Machine-learning estimates, not calculations

surrogate r2SCAN+rVV10 predicts that Pm-3m AuZn(110) on I4/mcm CoSn2(100) has a work of separation of 1.66 J/m². surrogate r2SCAN+rVV10 gives cubic TiC(100)/orthorhombic BaPd(010) a work of separation of 1.05 J/m². surrogate r2SCAN+rVV10 predicts that P63/mmc Ru(10-11) on Cmcm InI(001) (remark: this method failed a lab check: work of separation) has a work of separation of 1.66 J/m². surrogate r2SCAN+rVV10 predicts that TiSi2(021) [Cmcm]/cubic HoAs(100) has a work of separation of 1.32 J/m². surrogate r2SCAN+rVV10 predicts that cubic Y2C3(110)/cubic YB6(110) has a work of separation of 2.86 J/m². surrogate r2SCAN+rVV10 gives cubic Co(111)/cubic NbC(100) a work of separation of 3.25 J/m². surrogate r2SCAN+rVV10 predicts that tetragonal K2MgH4(001)/monoclinic As2Te3(100) has a work of separation of 0.19 J/m². surrogate r2SCAN+rVV10 predicts that the W(110)/Ti-ended tetragonal perovskite-structured PbTiO3(100) interface (remark: this method failed a lab check: a work of adhesion's change between two substrates) has a work of separation of 2.44 J/m². surrogate r2SCAN+rVV10 gives orthorhombic Sc2S3(001)/monoclinic Ba2TiO4(10-1) a work of separation of 1.43 J/m². surrogate r2SCAN+rVV10 gives tetragonal BiOI(001)/orthorhombic BaZnF4(110) a work of separation of 0.21 J/m². surrogate r2SCAN+rVV10 predicts that orthorhombic Zr3AlN(001)/triclinic HfZrO4(110) [baddeleyite (110)] (remark: this method failed a lab check: work of separation) has a work of separation of 2.18 J/m². surrogate r2SCAN+rVV10 predicts that cubic AlAs(111)B/tetragonal TlInSe2(100) has a work of separation of 0.84 J/m². surrogate r2SCAN+rVV10 gives orthorhombic PtGe(101)/tetragonal MnGa(001) a work of separation of 3.29 J/m². surrogate r2SCAN+rVV10 gives cubic BeS(110)/tetragonal Ba2SnO4(001) a work of separation of 0.45 J/m². surrogate r2SCAN+rVV10 gives P63/mmc Mg(0001) on P-3m1 SrMg2Sb2(0001) (remark: this method failed a lab check: work of separation) a work of separation of 0.68 J/m². surrogate r2SCAN+rVV10 gives orthorhombic YGe3(001)/cubic Co2MnGa(100) a work of separation of 3.33 J/m². surrogate r2SCAN+rVV10 predicts that tetragonal IrO2(100)/cubic CoGa(110) has a work of separation of 2.72 J/m². surrogate r2SCAN+rVV10 gives P63/mmc PtSn(10-10) on P4/nmm LaOCl(001) (remark: this method failed a lab check: work of separation) a work of separation of 0.28 J/m². surrogate r2SCAN+rVV10 gives cubic BaO(100)/trigonal Si3N4(10-10) a work of separation of 2.55 J/m². surrogate r2SCAN+rVV10 predicts that the Ca(111)/rock salt-structured SrO(110) interface (remark: this method failed a lab check: a work of adhesion's change between two substrates) has a work of separation of 1.2 J/m². surrogate r2SCAN+rVV10 predicts that orthorhombic BaZnOS(110)/monoclinic Cu2SnS3(010) has a work of separation of 1.02 J/m². surrogate r2SCAN+rVV10 gives the Sr(001)/Si-ended 312 MAX-structured Ti3SiC2(0001) interface (remark: this method has passed no lab check, and failed one on pairs that react) a work of separation of 2.18 J/m². surrogate r2SCAN+rVV10 gives P63/mmc Be(10-10) on P63/m Nb3Se4(10-10) a work of separation of 1.79 J/m². surrogate r2SCAN+rVV10 predicts that tetragonal Nb4N5(100)/hexagonal AlB2(0001) has a work of separation of 2.83 J/m².